A fitted model's guesses for known or invented materials (not simulated directly)

| formula | symmetry | case | method | remark | result |
|---|---|---|---|---|---|
| K2Rb4SiGe2H6 | P-1, #2 | - | ML-r2SCAN+rVV10 | - | effective mass of a hole (m*_h) 2.6 m_e |
| As4H15C14N | Cc | - | ML-r2SCAN+rVV10 | - | electron band mass 4 m_e |
| Zn2P2O7 | C2/c, #15 | point defect F_O | ML-HSE06 | further charges may be stable | (0/-) acceptor level above the valence band 4.7 eV |
| scandium niobium silver carbide (ScNbAgC) | P-6m2, #187 | (0001) surface | ML-r²SCAN | - | surface energy 1.1 J/m² |
| calcium magnesium vanadium oxide (CaMgV2O7) | P-1, #2 | - | ML-r²SCAN | - | ε_s 11 |
| melt-quenched amorphous C46Si20H23N11 (2.633 g/cm3) | - | - | ML-r2SCAN+rVV10 | a learned potential made the glass | tensile modulus 238 GPa |
| Ti5Si4(001) [P4_12_12] on BaTiO3(100) [Amm2] | - | - | ML-r2SCAN+rVV10 with HSE06 band edges | this method failed a lab check | Schottky barrier Φ_n 0.3 eV |
| melt-quenched amorphous 47.1Bi2O3–33.8PbO–19.1TiO2 (mol%) | - | - | ML-r²SCAN | a learned potential made the glass | static relative permittivity ε_r 24 |
| Rb2CaP4O12(110) surface | I-4, #82 | - | ML-r²SCAN | - | surface energy 0.5 J/m² |
| In4SnSe2S6 | Pmma, #51 | point defect V_S, in the growth regime where the defect forms most readily | ML-r2SCAN with HSE06 band edges | further charges may be stable | formation energy (E_F = E_g/2) 0.1 eV |
| monolayer MoSi2N4 on Ir(100) | - | - | ML-r2SCAN+rVV10 with HSE06 band edges | this method failed a lab check | Schottky barrier Φ_n 1.3 eV |
| lead zirconium titanium oxide (Pb5ZrTi4O15) | Cmm2, #35 | point defect Fe_i, in the growth regime where the defect forms most readily | ML-r2SCAN with HSE06 band edges | further charges may be stable | formation energy (E_F = E_g/2) 1.8 eV |